# Estimates from a network trained on simulations for possibly hypothetical materials (not simulated directly)

When P15H17C4S3O5 (P-1) is calculated with ML-r2SCAN+rVV10 shifted to the HSE06 gap, the ideal solar cell efficiency for a 0.5 μm thick absorber with direct absorption only is 0.5 %.
When RhCoCuPd (F-43m) is calculated with ML-r²SCAN, the interband contribution to ε2 at 3 eV is 13.3.
We ran ML-r²SCAN on Zr2Si3BP5 (P1) and found that its r2SCAN gap without SOC is 0.25 eV.
When HfGe2S6 (P42/m) is calculated with ML-r²SCAN, the highest polar LO phonon frequency is 437 1/cm.